ML-r²SCAN predicts that a (0001) slab of hexagonal Li-Pd-Pt compound Li₃PdPt₃ in P6₃/m has a work function of 4.2 eV.

ML-r²SCAN+rVV10 gives a (001) slab of monoclinic Y₄Sb₂AsSe in P2/m a surface energy σ of 1.2 J m-2.

ML-r²SCAN+rVV10 with HSE06 band edges predicts that TiO2-terminated SrTiO₃(001) (cubic perovskite type) with a NiAl(110) overlayer has an electron barrier height of 0.2 eV.

ML-r²SCAN predicts that glassy Ti–Bi–Ga–O (18.8 at.% Ti, 9.8 at.% Bi, 7.6 at.% Ga and 63.8 at.% O) (remark: a learned potential made the glass) has a static dielectric constant of 26.

ML-r²SCAN predicts that orthorhombic Ag₂AlO₄B in Pna2₁ has a ΔE_f of -1.9 eV atom⁻¹.

ML-r²SCAN+rVV10 with HSE06 band edges predicts that the tetragonal BiOBr(001)/orthorhombic OsP₂(010) heterojunction, lattice match 3 has a VBM of BiOBr relative to OsP₂ of -1.8 eV.

ML-HSE06 on a learned potential's paths gives Sb migration by the interstitial mechanism in KZr2SbSe6 in P-31m (charge: 2, path: the easiest) a migration barrier E_m of 0.9 eV.

ML-r²SCAN+rVV10 gives glassy Zr–Al–In–O (28.8 at.% Zr, 3.8 at.% Al, 1.7 at.% In and 65.8 at.% O) (remark: a learned potential made the glass) a tensile modulus of 140 GPa.

ML-r²SCAN+rVV10 gives As and Ga on each other's sites in Ga4As3P in P-43m (charge: 0) a formation energy of a close antisite pair of 2.9 eV.

ML-r²SCAN+rVV10 gives I-42m Cu2CdSiTe4(001) on P-4m2 HgCdTe2(001) [zincblende (100)] (remark: this method failed a lab check) an ideal work of separation of 0.6 J m-2.

ML-r²SCAN+rVV10 with HSE06 band edges gives a CsCl-type TiTc(111) contact on monoclinic Sr₂B₂O₅(001) (remark: this method failed a lab check) an electron barrier height of 1.6 eV.

ML-r²SCAN gives a Cu₃Al/amorphous Al₂O₃ gate stack (remark: a learned potential made the glass) an unrelaxed W_sep of 1.2 J m-2.

ML-HSE predicts that V15Ge8O52(AsO4) in R3 has an estimated band gap E_g of 4.0 eV.

ML-r²SCAN+rVV10 gives monoclinic Tl₁₀H₁₄NiN₂O₁₀P₂ in P2₁/c an estimated band gap E_g of 2.1 eV.

ML-r²SCAN+rVV10 gives the point defect V_O⁰ in rhombohedral dysprosium ferrite (DyFeO₃) in R3c (O-rich conditions) a formation enthalpy of 4.9 eV.

ML-r²SCAN predicts that the (11-22) surface of Ti5SiTc3B7 in P63/mmc has a work function of 4.3 eV.

ML-r²SCAN predicts that glassy Hf–La–Sr–O–N (24.4 at.% Hf, 13.2 at.% La, 3.7 at.% Sr, 31.1 at.% O and 27.6 at.% N) (remark: a learned potential made the glass) has a static dielectric constant of 23.

ML-r²SCAN gives Sc8CoZn3 in P63mc a compression modulus of 72 GPa.

ML-r²SCAN+rVV10 gives tetragonal NbBe₂AcAsSN₅ in I4̄ (temperature: 300) a lattice contribution to the thermal conductivity at room temperature (directional average, single isotope per element, r2SCAN + BTE) of 8 W/m·K.

ML-HSE gives NdMn3V4O12 in Im-3 (remark: 4f levels left out) an estimated band gap E_g of 1.1 eV.

ML-r²SCAN+U gives orthorhombic GeUO₄ in Pbcn (at a temperature of 300 K) an isotopically pure lattice thermal conductivity of 7 W/m·K.

ML-r²SCAN predicts that Dy4O4(BO3)F in P21/c has a m_e* of 2.3 m_0.

ML-DD-RSH-CAM gives the point defect I_Al in orthorhombic AlTe₂I in I2₁2₁2₁ (remark: further charges may be stable) an acceptor ionization energy (0/−1) of 1.2 eV.

ML-r²SCAN+rVV10 predicts that glassy Si–Al–O–N (35.9 at.% Si, 5.8 at.% Al, 14 at.% O and 44.3 at.% N) (remark: a learned potential made the glass) has a formation energy E_f of -1.5 eV atom⁻¹.